Neural-network predictions (not calculations)

crystal, symmetry, case, method, remark, result
tetragonal Ti2Al2Ga2Ge3N6, P4_2mc, -, ML-DFT (r2SCAN), -, phonon-limited resistivity at 300 K 19.4 μΩ cm
film of largely disordered Hf3Pd on ZrO2, -, -, ML-DFT (r2SCAN), a learned potential made the glass, unrelaxed work of separation 4.59 J/m²
monolayer PdSe2 on Al(110), -, -, ML-r2SCAN+rVV10 with HSE06 band edges, this method failed a lab check, electron barrier 0.87 eV
monoclinic SiSeS, P2_1/c, phosphorus-for-silicon substitution (P_Si), ML-r2SCAN+rVV10 with HSE06 band edges, further charges may be stable, transition level above valence band (+1/0) 1.91 eV
amorphous Hf87Si13 oxide, -, -, ML-r2SCAN+rVV10, a learned potential made the glass, density 8.56 g/cm³
orthorhombic InPO4 (indium orthophosphate), C222_1, native oxygen interstitial (O_i), ML-r2SCAN with HSE06 band edges, further charges may be stable, transition level above valence band (0/-1) 2.91 eV
rhombohedral Nb2PS, R3, -, ML-DFT (r2SCAN), -, energy of formation -1.07 eV/atom
B0.4Si0.4Na0.2O1.5 glass, -, -, ML-DFT (r2SCAN), a learned potential made the glass, static dielectric constant 4.65